Calculated results with some random noise added

Formula; Symmetry; System; Theory; Remark; Result
zinc-blende GaP; F-43m; N on P's site next to interstitial H; approximate HSE06; -; binding energy of the complex formed via N_P(0) + H_i(0) → N_P–H_i(0) 1.45 eV
silicon; -; vacancy on the Si sublattice adjacent to one C atom in place of a host Si atom; approximate HSE06; -; transition level below conduction band (-1/-2) 0.11 eV
wurtzite AlN; -; substitutional Ge on the Al site directly beside one Zn atom in place of a host Al atom; approximate HSE06; -; pair binding energy at total charge 0 0.23 eV
bulk hexagonal BN; -; H at an interstitial site adjacent to B occupying one N site; approximate HSE06; -; ε(0/-1) above the valence band maximum 3.26 eV
zircon, ZrSiO4; -; +2 state of interstitial Hf; approximate r2SCAN; In r2SCAN a form with the displaced host atom further from the guest, or the host further rearranged, lies up to 0.1 eV below the lowest compact form; kinetic barrier to long-range diffusion (along [0 0 1]) 0.62 eV
HfZrO4; Pc; W substituting for Hf in the first coordination shell of a single Ga atom replacing Hf, an ordered alloy; approximate HSE06; a level of Ga_Hf–W_Hf may be missing; position of the 0/-1 level above the VBM 4.1 eV
hexagonal GaN; -; Ca on Ga's site next to interstitial F; approximate HSE06; "Ca_Ga–F_i can rearrange into a lower defect; F_i can rearrange into a lower defect"; pair binding energy at total charge -1 0.85 eV
quartz (SiO2); P3221; Ga on Si's site next to Hf on Si's site; approximate HSE06; "Ga_Si–Hf_Si(0) has rearranged away from the named sites; Ga_Si–Hf_Si(-1) is lower with its parts further apart"; ε(0/-1) above the valence band maximum 1.77 eV
zinc-blende ZnSe; -; Li_Zn-Li_Zn pair; approximate HSE06; -; equilibrium binding energy at the conduction band's bottom -0.29 eV
wurtzite ZnO; -; In_Zn-S_O pair; approximate HSE06; -; binding energy (positive if they attract) (Fermi level at mid-gap) -0.04 eV
4H-SiC; -; vacant silicon site beside boron at a carbon site; approximate HSE06; "B_C–v_Si(0) can rearrange into a lower defect; B_C–v_Si can rearrange into a lower defect; v_Si can rearrange into a lower defect"; binding energy with pair and constituents neutral 1.76 eV
zinc-blende GaAs; -; Si_As-Sn_Ga complex; approximate HSE06; -; neutral-state association energy 2 eV
rock-salt MgO; -; Al on Mg's site next to Ti on Mg's site; approximate HSE06; -; (+1/0) level measured from the valence band maximum 6.6 eV
zinc-blende BAs; -; Si-on-B substitution immediately neighbouring the As-on-B substitution; approximate HSE06; -; distance of the +1/0 level below the conduction band -0.05 eV
zinc-blende CdTe; F-43m; one P atom in place of a host Te atom in the first coordination shell of substitutional In on the Cd site; approximate HSE06; -; fixed-charge binding energy for In_Cd(+1) + P_Te(-1) → In_Cd–P_Te(0) 0.94 eV
C-type Y2O3; -; single Ca atom replacing Y and the H interstitial side by side; approximate HSE06; -; binding energy (positive if they attract) (Ca_Y(0) + H_i(+1) → Ca_Y–H_i(+1)) 0.17 eV
monoclinic HfO2; -; substitutional W on the Hf site with substitutional La on the Hf site as its nearest neighbour; approximate HSE06; some electrons of La_Hf–W_Hf(-4) may be the host's own; -2/-4 thermodynamic level (from VBM) 5.64 eV
HfSiO4; I41/amd; B on Si's site next to N on O's site; approximate HSE06; B_Si–N_O(+4) has rearranged away from the named sites; defect-pair binding energy for B_Si(0) + N_O(+4) → B_Si–N_O(+4) 4.48 eV
NiSi; Pnma; diffusing He interstitials, orthorhombic; approximate r2SCAN; -; migration enthalpy (along [0 1 0]) 0.63 eV
In2O3; Ia-3; Ti migration by the vacancy mechanism, bixbyite, on In's site, paired with a vacancy of In, charge -2; approximate r2SCAN; The lowest form's or the saddle's largest moves, in the smaller cell and then in HSE06, add up to over 0.8 Å, so HSE06's value is less sure; activation energy for migration (in all three dimensions) 2.49 eV
β-Ga2O3; -; nearest-neighbor pair of magnesium in place of one gallium atom and substitutional magnesium on the gallium sublattice; approximate HSE06; -; binding energy (positive if they attract) (between neutral defects) -0.13 eV
orthorhombic Si2N2O; -; interstitially diffusing Cu carrying total charge 0, unpaired electrons: 1; approximate r2SCAN; -; hopping barrier for long-range diffusion (along [0 0 1]) 0.8 eV
rhombohedral LaAlO3; R-3c; one F atom in place of a host O atom and one F atom in place of a host O atom on neighbouring sites; approximate HSE06; -; charge-conserving binding energy for F_O(+1) + F_O(+1) → F_O–F_O(+2) 0.03 eV
monoclinic ZrO2; -; Hf_Zr-La_Zr complex; approximate HSE06; -; position of the 0/-1 level above the VBM 1.57 eV